Calculated results with some random noise added

crystal, symmetry, system, method, binding energy (positive if they attract) (Al_Si(-1) + F_i(+1) → Al_Si–F_i(0)) [eV]
4H-SiC, P63mc, Al on Si's site next to interstitial F, approximate DFT-HSE06, 1.17